Values estimated by a neural network for possibly hypothetical materials:

[ML-r2SCAN meta-GGA] amorphous Sb97Al3 oxynitride with 37% N (remark: a learned potential made the glass): predicted band gap E_g including band-tail states = 1.91 eV
[ML-HSE06+SOC] junction between AlAs1−xPx (x = 0.4375) and AlxGa1−xAs (x = 0.1875), coherently strained to (110)-oriented GaAs (remark: this method failed a lab check): valence band offset (first layer relative to the second layer) = -0.63 eV